Surrogate-model predictions

ML-predicted r²SCAN+rVV10 predicts that the SiO2(001) (P4_12_12)/LiB3O5(100) (Pna2_1) interface has an ideal work of separation of 1.8 J/m². ML-predicted r²SCAN+rVV10 predicts that Cmcm VB(010) on Pm-3m SrTl(110) has an ideal work of separation of 2.31 J/m². ML-predicted r²SCAN+rVV10 predicts that the Ag(111) (Fm-3m)/B13C2(0001) (R-3m) interface has an ideal work of separation of 2.24 J/m². ML-predicted r²SCAN+rVV10 predicts that the NiSb(10-11) (P6_3/mmc)/Ir2P(100) (Fm-3m) interface has an ideal work of separation of 4.07 J/m². ML-predicted r²SCAN+rVV10 gives Fd-3m C(111) on P-1 Mg2V2O7(001) an ideal work of separation of 2.05 J/m². ML-predicted r²SCAN+rVV10 predicts that the RbNdS2(0001) (R-3m)/WS2(0001) (P6_3/mmc) interface has an ideal work of separation of 0.22 J/m². ML-predicted r²SCAN+rVV10 predicts that the CoB(001) (Pnma)/OsAs2(010) (Pnnm) interface (remark: this method failed a lab check: work of separation) has an ideal work of separation of 3.02 J/m². ML-predicted r²SCAN+rVV10 gives the Zn2SnO4(001) (Imma) [spinel (100)]/BaZnO2(01-12) (P3_121) interface an ideal work of separation of 1.94 J/m².